Estimates, from a fitted model

# ML-estimated static dielectric constant ε_s; ML-estimated temperature of fusion [K]; ML-estimated Debye temperature Θ_D [K]; ML-estimated average atomic volume [Å³]; ML-estimated energy of formation [eV/atom]
silver tantalum niobium oxide AgTa0.64Nb0.36O3 = 393 1627 362 12.19 -2.18
Sr2LaNbO6 = 32.7 2433 399 14.84 -3.34
lithium nickel fluoride LiNiF3 = 6.8 1261 522 10.00 -2.61
InTeRuO6 (P-31c, trigonal) = 14.6 1399 419 11.95 -1.37
Li2Ni3Sb4O14 = 12.2 1677 506 10.58 -1.67
K2Fe3F10 = 8.4 1112 370 14.28 -2.72
Mg3H2W0.6S1.4O10 = 7.3 1127 489 11.05 -2.19
SmCuB5O10 (P21/c) = 7.6 1442 658 9.48 -2.71